Estimates for ideal, clean interfaces

formula, theory, remark, ideal work of separation (W_sep) [J/m2]
cubic NiAl(111)/tetragonal Ba3In2O6(001) interface, ML-estimated r2SCAN+rVV10, this method failed a lab check: work of separation, 1.7